The following values are all machine-learning estimates of the named functional's results, rather than calculations or measurements. Some random noise has been added.

The estimated HSE06 pairwise binding energy for the first-neighbour pair formed by Pd on the W sublattice and a single Cl adatom in monolayer WSe2 (remark: all defects neutral) is about 1.64 eV.
With the estimated HSE06 functional, the pairing energy (isolated neutral defects minus neutral pair, positive if bound) for a pair of adjacent defects in θ-Al2O3 comprising a single vanadium interstitial and Nb at a site normally held by Al works out to 2.2 eV.
System: a defect pair in tetragonal SrTiO3 with the C_O substitutional defect next to a single In atom replacing Ti; functional: estimated HSE06; pairing energy (isolated neutral defects minus neutral pair, positive if bound): -0.3 eV.
Estimated pairwise binding energy for interstitial W and Al at an interstitial site in adjacent positions in the ZnSe lattice (remark: all defects neutral) (estimated HSE06): 1.4 eV.
Entry for the Sc_i defect immediately neighbouring W at a site normally held by N in orthorhombic Si2N2O: estimated HSE06 binding energy (energy released when two neutral defects form a neutral pair) = 3.7 eV.
